Surrogate-model predictions

surrogate r2SCAN+rVV10 gives a cubic ruthenium aluminide (100)/tetragonal Ba$_{2}$ZrS$_{4}$(001) junction (remark: this method failed a lab check: work of separation) an interfacial work of separation of 1.86 J/m^2.
surrogate r2SCAN+rVV10 predicts that a tetragonal dihafnium silicide (211)/tetragonal Hf$_{2}$Ge(211) junction has an interfacial work of separation of 3.9 J/m^2.
surrogate r2SCAN+rVV10 gives P63/mmc Lu(10-10) on R3m Sb2TeSe2(0001) (remark: this method failed a lab check: work of separation) an interfacial work of separation of 2.43 J/m^2.
surrogate r2SCAN+rVV10 gives P42/mnm MoO2(001) on Fmmm Cs2P3(001) (remark: this method failed a lab check: work of separation) an interfacial work of separation of 0.36 J/m^2.
surrogate r2SCAN+rVV10 gives an orthorhombic YGe$_{3}$(010)/cubic V$_{3}$Sn(100) junction an interfacial work of separation of 3.2 J/m^2.
surrogate r2SCAN+rVV10 gives a hexagonal Pt$_{2}$Ge(10$\bar{1}$1)/cubic LuPd(110) junction an interfacial work of separation of 3.44 J/m^2.
surrogate r2SCAN+rVV10 predicts that a cubic zirconium nitride (100)/orthorhombic zinc silicon nitride (010) junction (remark: this method failed a lab check: work of separation) has an interfacial work of separation of 1.8 J/m^2.
surrogate r2SCAN+rVV10 gives a tetragonal indium(101)/hexagonal PtSb(10$\bar{1}$0) junction an interfacial work of separation of 1.31 J/m^2.
surrogate r2SCAN+rVV10 gives a monoclinic InGa$_{3}$N$_{4}$(010) [wurtzite (11-20)]/tetragonal thulium oxyiodide (001) junction an interfacial work of separation of 0.42 J/m^2.
surrogate r2SCAN+rVV10 gives a cubic HfW$_{2}$(100)/cubic YRh$_{2}$(110) junction an interfacial work of separation of 4.88 J/m^2.
surrogate r2SCAN+rVV10 gives a cubic ZrMo$_{2}$(111)/cubic LaMg$_{3}$(111) junction an interfacial work of separation of 3.59 J/m^2.
surrogate r2SCAN+rVV10 gives Fdd2 Y3Ge5(010) on R-3m As(0001) an interfacial work of separation of 0.73 J/m^2.